Estimates, from a fitted model

Table. ML-estimated elastic stiffness c_12 [GPa].
Nb0.42Mo0.58: 150
Mg2MoO4 (R-3, No. 148): 110
Mg0.8Sn0.2O: 80
DyLi2Cu2C: 43
Mg0.95Mn0.05HfF6: 24
TiMgZn2: 67
TeO2F2 (R-3m, No. 166): 16
Co0.7Ru0.3: 160